formula; space group; functional; absorption cross section per unit volume of a small sphere in water from 700 to 1350 nm [μm²/μm³]
CuPtZn2; I-4m2, No. 119; ML-r2SCAN; 3.20
Cu3MoN4; P-43m; ML-r2SCAN; 8.34
C3PtTe4Y8; R-3m, No. 166; ML-r2SCAN+rVV10; 7.20
Ba2In3Mg; Fmmm, No. 69; ML-r2SCAN; 5.69
Ba2Pt3Si4Zn; P-4m2, No. 115; ML-r2SCAN; 6.39
C3LuTa2; Immm, No. 71; ML-r2SCAN; 10.8
AlBa4Bi3MgSb3; I4/mmm, No. 139; ML-r2SCAN+rVV10; 8.7
CaPd2Si2; I4/mmm; ML-r2SCAN; 4.92
In8LaNiSi6; Immm, No. 71; ML-r2SCAN; 3.40
Au11CaGa; C2/m, No. 12; ML-r2SCAN; 3.25
BiC2SZr4; P-6m2, No. 187; ML-r2SCAN; 5.15
AgMn4Te5; I4/mmm, No. 139; ML-r2SCAN+rVV10; 4.01
AuSb2Sc6; R-3, No. 148; ML-r2SCAN; 6.44
B2GaRh; Pnma, No. 62; ML-r2SCAN; 4.87
ordered Zr1.5Ti1.5Sn3Rh2; F-43m, No. 216; ML-r2SCAN; 3.26
Ag2Cu6Ta3Zn; I-4m2, No. 119; ML-r2SCAN; 4.73
B4Ca9In11Sn12Zn; R3, No. 146; ML-r2SCAN; 3.67
V3Mo2Rh; P4/mmm; ML-r2SCAN; 2.65
Ge5InMn6; Immm, No. 71; ML-r2SCAN; 4.94
YSc2Rh; Pnma; ML-r2SCAN; 5.89
NaHf2Te3; R3; ML-r2SCAN+rVV10; 6.34
ordered AgPd2Sn1.5Si0.5; P-4m2, No. 115; ML-r2SCAN; 4.00
Al3Co8CuMn7Ni7Zn7; P4mm, No. 99; ML-r2SCAN; 5.66
Ca3La2Cr10P10; Cm; ML-r2SCAN; 5.65